Within ML-r²SCAN+U, Cs2F5Mn (P4/mmm, tetragonal) is found to have a modulus of rigidity (G) of 12 GPa.
HfTi2Ni4Sb4 (Fmm2) was studied in ML-r²SCAN, where its modulus of rigidity (G) equals 66 GPa.
Within ML-r²SCAN, CoLa2N5Nb5Pt (P4mm, tetragonal) is found to have a modulus of rigidity (G) of 82 GPa.
Al2GePt4Zn (P4/mmm, tetragonal) was studied in ML-r²SCAN, where its modulus of rigidity (G) equals 49 GPa.
AgCu2Ni3 (P4/mmm, tetragonal) was studied in ML-r²SCAN, where its modulus of rigidity (G) equals 60 GPa.
Within ML-r²SCAN, AlSc2Ti (P4/mmm, tetragonal) is found to have a modulus of rigidity (G) of 49 GPa.
Ba3O7Sr4 (R-3m, rhombohedral) was studied in ML-r²SCAN+rVV10, where its modulus of rigidity (G) equals 50 GPa.
Within ML-r²SCAN, NiNb2O6 (nickel(II) niobate) (C2/m, monoclinic) is found to have a modulus of rigidity (G) of 66 GPa.
Within ML-r²SCAN, Pd6PtSi (R-3, rhombohedral) is found to have a modulus of rigidity (G) of 40 GPa.
FeMgMnS6Ta (R3, rhombohedral) was studied in ML-r²SCAN+U, where its modulus of rigidity (G) equals 33 GPa.
Au4FeOsZn2 (Cm, monoclinic) was studied in ML-r²SCAN, where its modulus of rigidity (G) equals 35 GPa.
AlIn2Sc3 (P4/mmm, tetragonal) was studied in ML-r²SCAN, where its modulus of rigidity (G) equals 42 GPa.